None of the values below was calculated or measured; each is a machine-learned estimate of what the named method would yield. Some random noise has been added.

The entry for an overlayer of Cu(111) on Nb-ended NbB2(0001) (aluminium diboride structure) with 5.3 atoms/nm² of N at the buried interface (remark: not checked against measurements) records the ML-predicted r2SCAN work of adhesion (energy per area to part the interface into relaxed surfaces, leaving the impurity where the energy is lower) as 2.4 J/m2.
With the ML-predicted r2SCAN functional, the work of separation (relaxed, with the impurity staying on whichever surface gives the lower energy) for an overlayer of W(110) on Ta-ended TaN(0001) (tungsten carbide structure) with a sheet density of 6.2e14 S atoms per cm² at the buried interface (remark: not checked against measurements) works out to 1.8 J/m².
For reference, the ML-predicted r2SCAN relaxed interfacial work of separation for molybdenum disilicide-type WSi2(101) coated with Ta(110), with Cl at a dose of 4.3e14 cm^-2 at the boundary (remark: not checked against measurements) is about 0.75 J/m2.
For the work of separation (relaxed separated slabs minus the joined interface, per unit area, with the impurity on its preferred side) for Pt(001) on ZrO2(001) (tetragonal zirconia structure) with F impurities at 4.6e14 cm⁻² trapped beneath the film (remark: not checked against measurements), the ML-predicted r2SCAN value is 1.2 J/m2.
Density functional theory with ML-predicted r2SCAN+rVV10 puts the work of adhesion (energy per area to part the interface into relaxed surfaces, leaving the impurity where the energy is lower) for a film of In(101) on zircon-type HfSiO4(101) with Cl at a dose of 1.0e15 cm^-2 at the interface (remark: this method failed a lab check: a work of adhesion's change between two substrates) at 0.8 J/m².
ML-predicted r2SCAN+rVV10 predicts the interfacial work of separation (both surfaces relaxed, impurity retained by the one that binds it more strongly) for the interface between In(101) and TiSi-ended Ti5Si3(10-11) (Mn5Si3 structure) containing 5.7e14 atoms/cm² of B (remark: this method has passed no lab check, and failed one on pairs that react) to be 1.9 J/m².
Turning to an overlayer of Cu(111) on Al2O3(0001) (corundum structure) with 1.3e15 atoms/cm² of B at the buried interface (remark: not checked against measurements), the ML-predicted r2SCAN impurity-modified work of separation amounts to about 0.9 J/m2.
The table lists the ML-predicted r2SCAN impurity-modified work of separation for C54-type TiSi2(001) covered first with 1.3e15 O atoms per square centimetre and then with Na(110) (remark: not checked against measurements) as about 1.3 J/m2.
Applied to Sr(111)/W2B(101) (CuAl2 structure) with Cl at 0.62 monolayer coverage between film and substrate (remark: this method has passed no lab check, and failed one on pairs that react), ML-predicted r2SCAN+rVV10 gives the relaxed work of separation (cost per unit area of detaching the film, with the impurity on the more favourable face) as about 2.16 J/m2.
